These calculated values have been blurred a little, so none is exact

At the approximate HSE06 hybrid DFT level, an aluminum dopant on a silicon site adjacent to a silicon-on-nitrogen antisite defect (Al_Si–Si_N) in beta-silicon nitride shows a (0/-2) transition level above the valence band of 3.59 eV.
At the approximate HSE06 hybrid DFT level, N on O's site next to a vacancy of O in rhombohedral LaAlO3 (space group R-3c) shows a (0/-1) acceptor level above the valence band of 3.78 eV.
According to approximate HSE06 hybrid DFT, a beryllium dopant on a gallium site adjacent to an oxygen-site vacancy (Be_Ga–V_O) in monoclinic gallia has a complex binding energy for Be_Ga⁻¹ + V_O⁺² ⇌ (Be_Ga–V_O)⁺¹ (positive means attraction) of 2.26 eV.
According to approximate HSE06 hybrid DFT, Ti on Hf's site next to Y on Hf's site in monoclinic HfO2 (space group P21/c) (remark: the host may rearrange around Ti_Hf–Y_Hf(+1)) has a complex binding energy for Ti_Hf⁺¹ + Y_Hf⁰ ⇌ (Ti_Hf–Y_Hf)⁺¹ (positive means attraction) of 0.28 eV.
At the approximate r2SCAN meta-GGA level, titanium-vacancy-assisted migration of titanium-site magnesium in anatase titania (net charge -6) (remark: The guest and the vacancy have formal charges of one sign, so they may repel, and be kept together only by the definition) shows a ΔE_m ([0 1 0] direction) of 2.63 eV.
According to approximate HSE06 hybrid DFT, a hafnium dopant on a zirconium site adjacent to the hydrogen interstitial (Hf_Zr–Hᵢ) in monoclinic zirconium oxide (space group P2₁/c) has a (+1/-1) transition level below the conduction band of 1.03 eV.
According to approximate HSE06 hybrid DFT, Zr migration by the vacancy mechanism in In2O3 (space group Ia-3) (bixbyite, on In's site, paired with a vacancy of In, charge -2) has a 3D migration barrier of 2.79 eV.
At the approximate HSE06 hybrid DFT level, lithium diffusing interstitially in 3C-silicon carbide (singly positive) shows a 3D migration barrier of 2.28 eV.